Machine-learning estimates, not calculations

Crystal, Functional, Remark, Work of separation [J m-2]
V(110) on SrO(001) (rock salt structure), ML-predicted r2SCAN+rVV10, this method failed a lab check: a work of adhesion's change between two substrates, 1.3
monoclinic CoGe (001)/cubic CdF2 (111) stack, ML-predicted r2SCAN+rVV10, this method failed a lab check: work of separation, 1.07
cubic GaAs (110)/tetragonal SrZnF4 (001) stack, ML-predicted r2SCAN+rVV10, -, 0.79
tetragonal V3B2 (100)/hexagonal AlB2 (10-12) stack, ML-predicted r2SCAN+rVV10, -, 4.59
hexagonal TiB2 (0001)/hexagonal NbN (10-10) stack, ML-predicted r2SCAN+rVV10, -, 5.25
cubic Rh2P (111)/hexagonal Pt2Si3 (0001) stack, ML-predicted r2SCAN+rVV10, -, 3.57
tetragonal Mo5Ge3 (101)/trigonal TiSe2 (0001) stack, ML-predicted r2SCAN+rVV10, -, 1.58
tetragonal Ba4Sb2O (001)/orthorhombic ZrO2 (100) stack, ML-predicted r2SCAN+rVV10, -, 0.91